Estimates, from a fitted model

# ML-estimated elastic constant C11 [GPa]; ML-estimated volume per atom [Å³]; ML-estimated heat of formation [eV/atom]; ML-estimated Young's modulus [gigapascals]
TiGe, 228 16.14 -0.68 200
Fe$_{0.08}$Ni$_{0.92}$, 264 10.98 -0.05 220
Dy$_{3}$Ga$_{3}$P$_{2}$S$_{14}$, 83 21.7 -1.2 62
Sm$_{4}$Fe$_{16}$Co$_{3}$, 153 14.85 -0.07 130
Cr$_{5}$MgAs, 179 13.66 -0.13 170
Cs$_{3}$Ce$_{2}$SeBr$_{13}$, 20.1 37.9 -1.7 14
Nb0.8Hf0.2, 203 18.84 -0.06 80
Mo3Sb6.2Te0.8 (space group Im-3m), 182 22.3 -0.14 150